Within ML-r2SCAN+rVV10 with HSE06 band edges, monolayer PbI2 on HfSiS (remark: this method failed a lab check) is found to have an electron barrier of 0.48 eV.

monolayer MoSSe (Se side down) on Pb(100) was studied in ML-r2SCAN+rVV10 with HSE06 band edges (remark: this method failed a lab check), where its electron barrier equals 0.64 eV.

Within ML-r2SCAN+rVV10 with HSE06 band edges, single-layer PtS2 on a Bi(01-12) electrode (remark: this method failed a lab check) is found to have an electron barrier of 0.65 eV.

single-layer arsenene on a HfSiS electrode was studied in ML-r2SCAN+rVV10 with HSE06 band edges (remark: this method failed a lab check), where its electron barrier equals 1.19 eV.

Within ML-r2SCAN+rVV10 with HSE06 band edges, single-layer GaTe on a TaC(100) electrode (remark: this method failed a lab check) is found to have an electron barrier of 0.29 eV.

single-layer ZrSe3 on a RuAl(110) electrode was studied in ML-r2SCAN+rVV10 with HSE06 band edges (remark: this method failed a lab check), where its electron barrier equals 0.17 eV.

monolayer BiOBr on Ru(0001) was studied in ML-r2SCAN+rVV10 with HSE06 band edges (remark: this method failed a lab check), where its electron barrier equals -0.49 eV.

Within ML-r2SCAN+rVV10 with HSE06 band edges, single-layer Sb2Te3 on a W(111) electrode (remark: this method failed a lab check) is found to have an electron barrier of -0.12 eV.

single-layer HfS2 on a HfSiS electrode was studied in ML-r2SCAN+rVV10 with HSE06 band edges (remark: this method failed a lab check), where its electron barrier equals 0.25 eV.

single-layer TiS3 on a NiAl(110) electrode was studied in ML-r2SCAN+rVV10 with HSE06 band edges (remark: this method failed a lab check), where its electron barrier equals 0.12 eV.

Within ML-r2SCAN+rVV10 with HSE06 band edges, single-layer GeS on a TaSe2 electrode (remark: this method failed a lab check) is found to have an electron barrier of 2.13 eV.

single-layer BiOBr on a Ru(10-11) electrode was studied in ML-r2SCAN+rVV10 with HSE06 band edges (remark: this method failed a lab check), where its electron barrier equals -0.49 eV.

Within ML-r2SCAN+rVV10 with HSE06 band edges, single-layer MoTe2 on a TiSe2 electrode (remark: this method failed a lab check) is found to have an electron barrier of 1.38 eV.

Within ML-r2SCAN+rVV10 with HSE06 band edges, single-layer SnSe2 on a Ru(0001) electrode (remark: this method failed a lab check) is found to have an electron barrier of 0.31 eV.

single-layer SnO on a Cr(110) electrode was studied in ML-r2SCAN+rVV10 with HSE06 band edges (remark: this method failed a lab check), where its electron barrier equals 1.68 eV.

monolayer Bi2Te3 on Nb(110) was studied in ML-r2SCAN+rVV10 with HSE06 band edges (remark: this method failed a lab check), where its electron barrier equals -0.62 eV.

Within ML-r2SCAN+rVV10 with HSE06 band edges, monolayer antimonene on NbC(100) (remark: this method failed a lab check) is found to have an electron barrier of 0.43 eV.

Within ML-r2SCAN+rVV10 with HSE06 band edges, monolayer MoSSe (Se side down) on Au(111) (remark: this method failed a lab check) is found to have an electron barrier of 0.92 eV.

Within ML-r2SCAN+rVV10 with HSE06 band edges, single-layer h-BN on a Ni(111) electrode (remark: this method failed a lab check) is found to have an electron barrier of 2.07 eV.

single-layer MoSSe (Se side down) on a MoSi2(110) electrode was studied in ML-r2SCAN+rVV10 with HSE06 band edges (remark: this method failed a lab check), where its electron barrier equals 0.65 eV.

Within ML-r2SCAN+rVV10 with HSE06 band edges, monolayer BiOBr on Cd(0001) (remark: this method failed a lab check) is found to have an electron barrier of -0.45 eV.

single-layer α-In2Se3 (tetrahedral In down) on a NbC(100) electrode was studied in ML-r2SCAN+rVV10 with HSE06 band edges (remark: this method failed a lab check), where its electron barrier equals 0.00 eV.

Within ML-r2SCAN+rVV10 with HSE06 band edges, single-layer MoS2 on an Y(0001) electrode (remark: this method failed a lab check) is found to have an electron barrier of 0.53 eV.

Within ML-r2SCAN+rVV10 with HSE06 band edges, monolayer WS2 on Ir(111) (remark: this method failed a lab check) is found to have an electron barrier of 0.86 eV.